Estimates, from a fitted model

Columns: ML-estimated thermal conductivity [W/(m K)]; ML-estimated Youngs modulus [GPa]; ML-estimated melting point [kelvins]
BeAl1.99Cr0.01O4 is 31.2 400 2232
Ca₃Ge₂O₇ is 3.06 86 1744
Cs2NaBiBr6 is 0.309 22.0 887
SnPbSe₂ is 0.95 63 1174
Zr₁.₉₈Ti₀.₀₂Nd₂O₇ is 1.88 223 2515
Cd₄Hf₃S₁₀ is 1.40 66 1433
I₄H₆YFO₆ is 1.10 25.9 598
BaGa₂Br₈ is 0.426 19.1 599
Na₂ZnF₄ is 2.57 60 1001
Rb₂YLuF₈ is 1.98 60 1276
Mo₀.₉₉S₀.₀₁P [P6̄m2] is 64 346 2236
Pd0.01Sr0.99InBi2 is 11.1 39.4 827
NaAg₅Te₃ is 0.223 30.3 1040
LiYCl₄ is 1.43 29.5 843
BiSbO₆ is 6.3 145 1158
Ce₆Yb₂Lu₂Y₂O₂₁ is 3.53 191 2393
Li2B2H2O5 is 2.15 68 774
Sn₅PtS₁₀ is 1.59 65 1106
ZnSbSe₃ is 0.91 39.2 878
CuSb is 36.8 77 805
CuRu₀.₃₄Sn₁.₆₆S₄ [Fd3̄m] is 1.40 81 1133
Zr₀.₂₈Hf₀.₈₄Ir₀.₉₈Sb₀.₉ is 5.0 193 2184
Tl₃SbSe₄ is 0.360 19.4 675
K₂Ho₈Te₉S₄ is 1.13 54 1704